Machine-learning estimates, not calculations

estimated r²SCAN+rVV10 run on film of Os (0001) on Mo-terminated SrMoO3 (001) (remark: this method has passed no lab check, and failed one on pairs that react) finished: separation work = 2.9 J m⁻²
estimated r²SCAN+rVV10 run on cubic Co2MnAl (100)/orthorhombic Sr3Sn2O7 (100) interface (remark: this method failed a lab check: work of separation) finished: ideal work of separation (W_sep) = 1.4 J m⁻²